{"formula": "Ni3Sb on AlAs(001)", "xc": "ML-r2SCAN with HSE06 band edges", "remark": "this method failed a lab check", "Schottky barrier Φ_n [eV]": 0.93}